Estimates for ideal, clean interfaces

We ran estimated r2SCAN+rVV10 on Pt₂Ge₃(100) (Pnma) on Ti₂AlN(0001) (P6₃/mmc) and found that its work of separation is 4.14 J/m². When KAuO₂(001) (Pmmm) on Ba₂BiSbO₆(0001) (R3̄) is calculated with estimated r2SCAN+rVV10, the work of separation is 0.6 J/m².